Surrogate-model predictions

molybdenite (MoS2) (P63/mmc), Fe-on-Mo substitution as a nearest neighbour of the Si_Mo substitutional defect by ML-HSE06 -> charge-conserving binding energy for Fe_Mo(0) + Si_Mo(0) → Fe_Mo–Si_Mo(0) -0.03 eV